# Machine-learning estimates for real and hypothetical materials (not calculations)

B0.7Si0.3OP0.43–Si interface
functional: ML-r2SCAN with hybrid band edges
remark: a learned potential made the glass; this method failed a lab check
electron barrier from the semiconductor into the insulator: 2.72 eV

Hf(10-10)/single-layer WSi2N4
functional: ML-r2SCAN+rVV10 with HSE06 band edges
remark: this method failed a lab check
electron Schottky barrier: 0.28 eV

Nb5Al2C3 [R-3m], neutral Al vacancy, Al-rich
functional: ML-r²SCAN
formation energy E_f: 3.06 eV

WNi4 on ZnO(0001)
functional: ML-r2SCAN with HSE06 band edges
remark: this method failed a lab check
electron Schottky barrier: 0.15 eV

YAgO2 [R-3m]
functional: ML-r²SCAN
modulus of elasticity in shear: 29.2 GPa

Pt(111) on Ti-ended CaTiO3(010) (orthorhombic perovskite structure)
functional: ML-r2SCAN+rVV10 with HSE06 band edges
electron Schottky barrier: 1.11 eV

LaSi on AlGaN2(0001)
functional: ML-r2SCAN with HSE06 band edges
remark: this method failed a lab check
electron Schottky barrier: 0.63 eV

YGa on BAs(001)
functional: ML-r²SCAN
interfacial energy γ: -0.33 J m⁻²

Cs2NaPdO4 [Amm2, No. 38]
functional: ML-r²SCAN
CBM effective mass: 15.4 m_e

Ti4GaPN2 [P-6m2, No. 187], neutral point defect V_{N}, N-rich limit
functional: ML-r²SCAN
formation energy E_f: 4.40 eV

V3AlB8 [P6/mmm, No. 191], (10-11)-oriented surface
functional: ML-r²SCAN
vacuum work function: 4.65 eV

ZrSiSe/single-layer HfS2
functional: ML-r2SCAN+rVV10 with HSE06 band edges
remark: this method failed a lab check
electron Schottky barrier: 0.29 eV

Na2AgPS4 [P21]
functional: ML-HSE
electronic contribution to the dielectric constant: 4.30

Ac2Ag3Al5 [P4mm, No. 99]
functional: ML-r²SCAN
predicted electronic band gap: 0.00 eV

Ga(010)/single-layer arsenene
functional: ML-r2SCAN+rVV10
unrelaxed work of adhesion: 0.92 J m⁻²

amorphous B51Si29Cr20 oxynitride with 50% N
functional: ML-r2SCAN with HSE06's shift
remark: a learned potential made the glass; this method failed a lab check
predicted Tauc gap: 3.73 eV

CaMoO4 (calcium molybdate) [C2/m, No. 12]
functional: ML-r²SCAN
CBM effective mass: 2.9 m_e

crystalline Cu3Ni–ZrO2 interface
functional: ML-r²SCAN
remark: a learned potential made the glass; this method failed a lab check
effective metal work function: 4.36 eV

ZrAuZn [P-6m2, No. 187]
functional: ML-r²SCAN
predicted electronic band gap: 0.00 eV

TaV6Mo [Cc]
functional: ML-r²SCAN
intrinsic resistivity at 300 K: 54 μΩ-cm

BaCa2P2 [P-3m1, No. 164], (0001)-oriented surface
functional: ML-r²SCAN
E_vac − E_VBM: 3.10 eV

a-Al0.49La0.26Si0.25O1.625
functional: an ML model of a learned potential
ρ_mass: 3.80 g cm⁻³

amorphous Zr45Sn20Fe18Si17 oxide
functional: ML-r2SCAN+rVV10
remark: a learned potential made the glass
mass density ρ_m: 5.09 g cm⁻³

K3Ag3P2 [R-3m]
functional: ML-r2SCAN+rVV10
bulk modulus: 30.9 GPa